Machine-learning estimates, not calculations

[ML-r²SCAN+rVV10] P4/mmm FeNi(101) on Pa-3 PdAs2(110): ideal work of separation (W_sep) = 2.5 J/m^2
[ML-r²SCAN+rVV10] IrGe4(0001) [P3121] on a Bi2Ru2O7(111) [Fd-3m] substrate: ideal work of separation (W_sep) = 2 J/m^2
[ML-r²SCAN+rVV10] Ti(0001) [P63/mmc] on a PdAs2(110) [Pa-3] substrate: ideal work of separation (W_sep) = 3.6 J/m^2
[ML-r²SCAN+rVV10] P6/mmm YGa2(11-20) on Pmmn Cu3Al(021): ideal work of separation (W_sep) = 2.5 J/m^2
[ML-r²SCAN+rVV10] R-3m PdCoO2(0001) on P6/mmm ScB2(0001): ideal work of separation (W_sep) = 6.9 J/m^2
[ML-r²SCAN+rVV10] TaAs2(10-1) [C2/m] on a Nb2B3(111) [Cmcm] substrate: ideal work of separation (W_sep) = 1.9 J/m^2
[ML-r²SCAN+rVV10] FePd(001) [P4/mmm] on a CaZrO3(100) [Pnma] substrate (remark: this method failed a lab check: work of separation): ideal work of separation (W_sep) = 2 J/m^2
[ML-r²SCAN+rVV10] RbAlF4(001) [P4/mbm] on a SiO2(100) [P41212] substrate: ideal work of separation (W_sep) = 0.4 J/m^2